Estimates, from a fitted model

ML-estimated Debye temperature [K]:
Ga2Si3Yb is 340
CsZrMnPd₃ is 180
KAu3Br10 is 110
Eu₅Cd₂Sb₆ is 180
LiSe2 is 250
Li₄Ti₅S₁₂ is 370
YRu₂ is 260
SiZn3 is 310
BaDyCo₃Cu is 200
TiNiP (F4̄3m, #216) is 520
GaP3Rb6 (P21/m) is 170
LaCrSi₃ is 370
Y₃MnSn₅ is 250
Pb₁.₇₅Bi₀.₂₅Pd is 160
Rb₂Zn₂SnH₁₀ is 220
Zr3InSnN is 310
TbGa₂Ir₃ is 320
Sn₂Ir₃Se₂ is 240
NiSb₃ is 240
Dy₄SnS (F4̄3m, #216) is 230
SmNdSe is 220
Ru₆Si₆Y is 500
MgVCo2Sb2 is 330
YGaCu is 340
Au₃Pd₄Si₄ is 240
K₆CuTe₂O₁₀ is 330
V₃Ir₀.₄₅Co₀.₅₅ is 490
NdMnGe₃ is 280
Lu₂SnPt₂ is 210
BaGa₂S₀.₈Se₃.₂ is 210
Pb₁.₈Bi₀.₂Ir is 170
Au₀.₉₆Si₀.₀₄ is 150